ML-r2SCAN+rVV10 gives Y8SiSe3S3 in R-3m an intensity reflection coefficient at 650 nm of 45.8 %. ML-DFT (r2SCAN) gives Zr5SrAg4 intermetallic in P4/mmm, tetragonal an intensity reflection coefficient at 650 nm of 57.1 %. ML-DFT (r2SCAN) gives Ir2Cu3Zn4 intermetallic in C2/m, monoclinic an intensity reflection coefficient at 650 nm of 63.0 %. ML-DFT (r2SCAN) predicts that RhPd2Zn3Ga3 intermetallic in Cmcm, orthorhombic has an intensity reflection coefficient at 650 nm of 61.9 %. ML-DFT (r2SCAN) gives Sc4Cr3Ir intermetallic in P4/mmm, tetragonal an intensity reflection coefficient at 650 nm of 48.1 %. ML-DFT (r2SCAN) gives Sm3Zn2In3 in P-62m an intensity reflection coefficient at 650 nm of 55.0 %. ML-DFT (r2SCAN) gives SrRh6Ga4 in P-6m2 an intensity reflection coefficient at 650 nm of 58.0 %. ML-DFT (r2SCAN) gives Zn2CuAg3Au6 intermetallic in I4/mmm, tetragonal an intensity reflection coefficient at 650 nm of 90.5 %. ML-DFT (r2SCAN) gives PdCuAuZn intermetallic in Pmmm, orthorhombic an intensity reflection coefficient at 650 nm of 66.3 %. ML-DFT (r2SCAN) predicts that Pt5GaAl2 intermetallic in Cmmm, orthorhombic has an intensity reflection coefficient at 650 nm of 57.0 %. ML-DFT (r2SCAN) predicts that SrLa2Ge5 in P6/mmm has an intensity reflection coefficient at 650 nm of 52.3 %. ML-r2SCAN+rVV10 gives ordered La2SbSe1.25S0.75 in P6_3/mmc, hexagonal an intensity reflection coefficient at 650 nm of 27.8 %. ML-DFT (r2SCAN) predicts that NiBa2Cu intermetallic in R-3m, rhombohedral has an intensity reflection coefficient at 650 nm of 48.7 %. ML-DFT (r2SCAN) predicts that Sr2Si4Ga3Ge in P-4m2, tetragonal has an intensity reflection coefficient at 650 nm of 55.5 %. ML-DFT (r2SCAN) predicts that Sc5Au3 intermetallic in P6_3/mcm, hexagonal has an intensity reflection coefficient at 650 nm of 58.7 %. ML-DFT (r2SCAN) predicts that CaTbPt10 intermetallic in F-43m, cubic has an intensity reflection coefficient at 650 nm of 67.0 %. ML-DFT (r2SCAN) gives KRuO2 (potassium ruthenium oxide) in C2/m, monoclinic an intensity reflection coefficient at 650 nm of 21.5 %. ML-DFT (r2SCAN) gives Zr3BeB5 (zirconium beryllium boride) in F-43m, cubic an intensity reflection coefficient at 650 nm of 46.5 %. ML-DFT (r2SCAN) gives TiNbIn2 intermetallic in P-3, trigonal an intensity reflection coefficient at 650 nm of 52.4 %. ML-DFT (r2SCAN) gives Ca2Ni3RuGe4 (calcium nickel ruthenium germanide) in P-4m2, tetragonal an intensity reflection coefficient at 650 nm of 60.9 %. ML-r2SCAN+rVV10 predicts that Ga4YSe5 (gallium yttrium selenide) in I4mm, tetragonal has an intensity reflection coefficient at 650 nm of 29.7 %. ML-DFT (r2SCAN) gives Ga6Sn4Ir5Pd5 intermetallic in I4/mmm, tetragonal an intensity reflection coefficient at 650 nm of 55.1 %. ML-DFT (r2SCAN) predicts that La2Os4GaSn3 in P-1 has an intensity reflection coefficient at 650 nm of 50.7 %. ML-DFT (r2SCAN) gives ordered LaZnIn0.5Ga0.5 in P3m1, trigonal an intensity reflection coefficient at 650 nm of 58.6 %.